Values estimated by a neural network for materials that may not exist (not first-principles results)

ML-HSE06+SOC run on GaAs0.8125Sb0.1875/In0.8125Al0.1875As on In0.9375Ga0.0625P(110) (remark: this method failed a lab check) finished: barrier height for electrons going from GaAs0.8125Sb0.1875 to In0.8125Al0.1875As = 0.01 eV
ML-HSE06+SOC run on HgxMg1−xS (x = 0.6875)/CdxMg1−xS (x = 0.5625) interface, coherently strained to (001)-oriented Cd0.5625Mg0.4375S (remark: this method failed a lab check) finished: barrier height for electrons going from Hg0.6875Mg0.3125S to Cd0.5625Mg0.4375S = 1.04 eV
ML-HSE06+SOC run on Zn0.75Mg0.25S0.4375Se0.5625/Si0.0625Ge0.875Sn0.0625 on In0.1875Al0.8125P(001) (remark: this method failed a lab check) finished: barrier height for electrons going from Zn0.75Mg0.25S0.4375Se0.5625 to Si0.0625Ge0.875Sn0.0625 = -0.20 eV
ML-HSE06+SOC run on AlAs1−xPx (x = 0.0625)/InxAl1−xP (x = 0.3125) interface, coherently strained to (001)-oriented InP (remark: this method failed a lab check) finished: barrier height for electrons going from AlAs0.9375P0.0625 to In0.3125Al0.6875P = -0.09 eV
ML-HSE06+SOC run on Si1−xGex (x = 0.84375)/Si1−xGex (x = 0.25) interface, coherently strained to (001)-oriented Si0.75Ge0.25 (remark: this method failed a lab check) finished: barrier height for electrons going from Si0.15625Ge0.84375 to Si0.75Ge0.25 = -0.27 eV
ML-HSE06+SOC run on In0.5625Al0.4375As0.1875P0.75Sb0.0625/GaAs0.4375P0.5625 on GaAs(110) (remark: this method failed a lab check) finished: barrier height for electrons going from In0.5625Al0.4375As0.1875P0.75Sb0.0625 to GaAs0.4375P0.5625 = 0.10 eV
ML-HSE06+SOC run on AlAs/AlxGa1−xAs (x = 0.375) interface, coherently strained to (001)-oriented AlSb (remark: this method failed a lab check) finished: barrier height for electrons going from AlAs to Al0.375Ga0.625As = -0.21 eV
ML-HSE06+SOC run on InP/MgS0.0625Se0.4375Te0.5 interface, coherently strained to (001)-oriented InP (remark: this method failed a lab check) finished: barrier height for electrons going from InP to MgS0.0625Se0.4375Te0.5 = 0.98 eV
ML-HSE06+SOC run on InxGa1−xAs (x = 0.5625)/GaSb interface, coherently strained to (001)-oriented AlSb (remark: this method failed a lab check) finished: barrier height for electrons going from In0.5625Ga0.4375As to GaSb = 0.80 eV
ML-HSE06+SOC run on Al0.5Ga0.5As0.25Sb0.75/In0.1875Al0.25Ga0.5625As0.3125Sb0.6875 interface, coherently strained to (110)-oriented InP (remark: this method failed a lab check) finished: barrier height for electrons going from Al0.5Ga0.5As0.25Sb0.75 to In0.1875Al0.25Ga0.5625As0.3125Sb0.6875 = -0.16 eV
ML-HSE06+SOC run on In0.3125Ga0.6875P/In0.0625Al0.9375As on Al0.875Ga0.125As(001) (remark: this method failed a lab check) finished: barrier height for electrons going from In0.3125Ga0.6875P to In0.0625Al0.9375As = -0.07 eV
ML-HSE06+SOC run on CdS1−xSex (x = 0.5)/AlxGa1−xSb (x = 0.6875) interface, coherently strained to (001)-oriented InAs (remark: this method failed a lab check) finished: barrier height for electrons going from CdS0.5Se0.5 to Al0.6875Ga0.3125Sb = 1.19 eV
ML-HSE06+SOC run on ZnxCd1−xSe (x = 0.125)/CdxMg1−xSe (x = 0.625) interface, coherently strained to (001)-oriented In0.125Al0.875Sb (remark: this method failed a lab check) finished: barrier height for electrons going from Zn0.125Cd0.875Se to Cd0.625Mg0.375Se = 0.38 eV
ML-HSE06+SOC run on AlxGa1−xP (x = 0.8125)/AlAs1−xSbx (x = 0.625) interface, coherently strained to (110)-oriented InP (remark: this method failed a lab check) finished: barrier height for electrons going from Al0.8125Ga0.1875P to AlAs0.375Sb0.625 = 0.46 eV
ML-HSE06+SOC run on Si0.90625Ge0.09375/Si0.21875Ge0.6875Sn0.09375 on Si0.25Ge0.75(001) (remark: this method failed a lab check) finished: barrier height for electrons going from Si0.90625Ge0.09375 to Si0.21875Ge0.6875Sn0.09375 = 0.62 eV
ML-HSE06+SOC run on ZnxCd1−xSe (x = 0.125)/HgxMg1−xS (x = 0.6875) interface, coherently strained to (001)-oriented In0.5Al0.5As (remark: this method failed a lab check) finished: barrier height for electrons going from Zn0.125Cd0.875Se to Hg0.6875Mg0.3125S = -0.41 eV
ML-HSE06+SOC run on In0.4375Ga0.5625As/GaAs0.625P0.375 on GaAs(001) (remark: this method failed a lab check) finished: barrier height for electrons going from In0.4375Ga0.5625As to GaAs0.625P0.375 = 0.55 eV
ML-HSE06+SOC run on MgxZn1−xO (x = 0.0625)/AlxGa1−xN (x = 0.5625) interface, coherently strained to (0001)-oriented GaN (remark: this method failed a lab check) finished: barrier height for electrons going from Mg0.0625Zn0.9375O to Al0.5625Ga0.4375N = 0.96 eV
ML-HSE06+SOC run on ZnxHg1−xSe (x = 0.625)/Al0.75Ga0.25As0.6875Sb0.3125 interface, coherently strained to (001)-oriented InP (remark: this method failed a lab check) finished: barrier height for electrons going from Zn0.625Hg0.375Se to Al0.75Ga0.25As0.6875Sb0.3125 = 1.05 eV
ML-HSE06+SOC run on Al0.25Ga0.75As0.625P0.375/InxAl1−xP (x = 0.5) interface, coherently strained to (001)-oriented AlP0.75Sb0.25 (remark: this method failed a lab check) finished: barrier height for electrons going from Al0.25Ga0.75As0.625P0.375 to In0.5Al0.5P = -0.18 eV
ML-HSE06+SOC run on Ge/Si1−xGex (x = 0.03125) interface, coherently strained to (001)-oriented Si0.375Ge0.625 (remark: this method failed a lab check) finished: barrier height for electrons going from Ge to Si0.96875Ge0.03125 = -0.69 eV
ML-HSE06+SOC run on In0.3125Ga0.6875As0.75Sb0.25/In0.25Al0.75As0.875Sb0.125 interface, coherently strained to (001)-oriented InP (remark: this method failed a lab check) finished: barrier height for electrons going from In0.3125Ga0.6875As0.75Sb0.25 to In0.25Al0.75As0.875Sb0.125 = 0.69 eV
ML-HSE06+SOC run on InxAl1−xSb (x = 0.8125)/In0.8125Al0.0625Ga0.125Sb interface, coherently strained to (001)-oriented InSb (remark: this method failed a lab check) finished: barrier height for electrons going from In0.8125Al0.1875Sb to In0.8125Al0.0625Ga0.125Sb = -0.19 eV
ML-HSE06+SOC run on InAs1−xSbx (x = 0.25)/In0.375Ga0.625As0.25Sb0.75 interface, coherently strained to (110)-oriented InAs (remark: this method failed a lab check) finished: barrier height for electrons going from InAs0.75Sb0.25 to In0.375Ga0.625As0.25Sb0.75 = 0.46 eV